ML-r²SCAN predicts that GaZr3N5 in P63/mmc has a hole effective mass of 1.0 m_0.
ML-r²SCAN+rVV10 predicts that SnGe2Te3 in P-3m1 has an elastic shear modulus of 33 GPa.
ML-r²SCAN+rVV10 gives I41/a BaWO4(001) on I41/amd TbPO4(110) (remark: this method failed a lab check) a separation work of 1.0 J/m².
ML-HSE06+SOC predicts that the In0.125Al0.4375Ga0.4375As–Al0.75In0.25P heterointerface (substrate: AlAs0.6875P0.3125(001)) (remark: this method failed a lab check) has a CBM of In0.25Al0.75P relative to In0.125Al0.4375Ga0.4375As of -0.4 eV.
ML-r²SCAN+rVV10 predicts that Y4InTe3 in Pm-3m has an ω_p of 3.3 eV.
ML-r²SCAN predicts that orthorhombic GeMgMnS3 in Cmcm, #63 (at 300 K) has an isotopically pure lattice thermal conductivity of 1.8 W/(m·K).
ML-r²SCAN+rVV10 predicts that hexagonal CuCa2SbTe in P6_3/mmc, #194 has an incompressibility of 51 GPa.
ML-r²SCAN predicts that Mg2Ni5GaB2 in P4/mbm has an elastic shear modulus of 71 GPa.
ML-r²SCAN gives amorphous Y57C27N16 at 2.381 g/cm³ (remark: a learned potential made the glass) a static dielectric constant of 17.
ML-r²SCAN+U predicts that triclinic Ga4Cr2AlBS12 in P-1, #2 (at 300 K) has an isotopically pure lattice thermal conductivity of 6 W/(m·K).
ML-r²SCAN+rVV10 gives 1L-ZrNCl supported on WSi2(110) an unrelaxed W_sep of 0.4 J/m².
ML-r²SCAN+rVV10 predicts that monoclinic Ag2RbPSe3S in Cm, #8 has an estimated electronic band gap of 1.0 eV.
ML-r²SCAN gives tetragonal Zn2Pt5Mg in I4/mmm, #139 a ρ(300 K) of 16 μΩ-cm.
ML-HSE06 gives tetragonal Mg4HfY3Si4 in P4/mmm, #123 an estimated electronic band gap of 0.0 eV.
ML-r²SCAN+rVV10 gives the neutral S vacancy in monoclinic Sn2PaTl3S6 in C2/m, #12 (S-rich) a defect formation enthalpy ΔH_f of 2.8 eV.
an ML model of a dielectric-dependent hybrid+SOC gives Ca0.5Pb0.5HfO3/SrHfO3 on PbSnO3(001) (remark: this method failed a lab check) a VBM of Ca0.5Pb0.5HfO3 relative to SrHfO3 of 1.5 eV.